Estimates for ideal, clean interfaces

thorium monotelluride (111) [Pm-3m] deposited on titanium(10-11) [P6₃/mmc] / surrogate r²SCAN+rVV10 / work of separation W_sep 2.56 J/m²
thallium(0001) on an O-ended PtCoO₂(01−11) substrate / surrogate r²SCAN+rVV10 (remark: this method has passed no lab check, and failed one on pairs that react) / work of separation W_sep 1.64 J/m²
niobium arsenide (001) [I4₁md] deposited on CuAu(101) [P4/mmm] / surrogate r²SCAN+rVV10 / work of separation W_sep 3.65 J/m²
niobium monoxide (110) [Pm-3m] deposited on palladium diarsenide (110) [Pa-3] / surrogate r²SCAN+rVV10 / work of separation W_sep 2.86 J/m²
dicobalt silicide (001) [Pnma] deposited on lanthanum monotelluride (100) [Fm-3m] / surrogate r²SCAN+rVV10 / work of separation W_sep 2.13 J/m²
platinum(110) [Fm-3m] deposited on calcium orthostannate (101) [Pbam] / surrogate r²SCAN+rVV10 (remark: this method failed a lab check: work of separation) / work of separation W_sep 1.73 J/m²
Pt₃Sn(111) on a scandium diboride (10−11) substrate / surrogate r²SCAN+rVV10 (remark: this method has passed no lab check, and failed one on pairs that react) / work of separation W_sep 3.21 J/m²
platinum(100) [Fm-3m] deposited on dititanium carbide (100) [Fd-3m] / surrogate r²SCAN+rVV10 / work of separation W_sep 4.98 J/m²
indium monotelluride (100) [Fm-3m] deposited on AlTi₄N₃(0001) [P6₃/mmc] / surrogate r²SCAN+rVV10 / work of separation W_sep 2.71 J/m²
R32 Ni3S2(10-11) on F-43m HfPdSn(100) / surrogate r²SCAN+rVV10 (remark: this method failed a lab check: work of separation) / work of separation W_sep 1.98 J/m²
NdZn(100) [Pm-3m] deposited on LaRh₂(100) [Fd-3m] / surrogate r²SCAN+rVV10 / work of separation W_sep 3.26 J/m²
Fm-3m LiBr(110) on Pm-3m TlBr(110) / surrogate r²SCAN+rVV10 / work of separation W_sep 0.58 J/m²
Ir₃Si(110) [I4/mcm] deposited on nickel(100) [Fm-3m] / surrogate r²SCAN+rVV10 / work of separation W_sep 5.17 J/m²
ScPt₃(100) [Pm-3m] deposited on trichromium silicide (100) [Pm-3n] / surrogate r²SCAN+rVV10 / work of separation W_sep 4.47 J/m²
Fm-3m Au(100) on P6/mmm SrAg5(10-10) / surrogate r²SCAN+rVV10 / work of separation W_sep 2.44 J/m²
Fd-3m YPt2(111) on P-6m2 MoP(10-10) / surrogate r²SCAN+rVV10 / work of separation W_sep 3.03 J/m²
germanium dioxide (10-11) [P3₁21] deposited on lutetium niobate (010) [C2/c] / surrogate r²SCAN+rVV10 / work of separation W_sep 1.27 J/m²
molybdenum(110) on a B-ended scandium diboride (0001) substrate / surrogate r²SCAN+rVV10 (remark: this method has passed no lab check, and failed one on pairs that react) / work of separation W_sep 6.11 J/m²
Cr₅B₃(001) [I4/mcm] deposited on hafnium digermanide (001) [Cmcm] / surrogate r²SCAN+rVV10 / work of separation W_sep 4.25 J/m²
VTc(110) [Pm-3m] deposited on beryllium oxide (11-20) [P6₃mc] / surrogate r²SCAN+rVV10 (remark: this method failed a lab check: work of separation) / work of separation W_sep 1.23 J/m²
cobalt(0001) [P6₃/mmc] deposited on Sb₂Te₂Se(0001) [R-3m] / surrogate r²SCAN+rVV10 (remark: this method failed a lab check: work of separation) / work of separation W_sep 1.08 J/m²
bismuth(01-15) [R-3m] deposited on silicon(111) [Fd-3m] / surrogate r²SCAN+rVV10 (remark: this method failed a lab check: work of separation) / work of separation W_sep 1.58 J/m²
HoMg(100) [Pm-3m] deposited on molybdenum disilicide (110) [I4/mmm] / surrogate r²SCAN+rVV10 / work of separation W_sep 3.05 J/m²
chromium aluminum carbide (0001) [P6₃/mmc] deposited on SrCuAs(11-20) [P6₃/mmc] / surrogate r²SCAN+rVV10 (remark: this method failed a lab check: work of separation) / work of separation W_sep 2.6 J/m²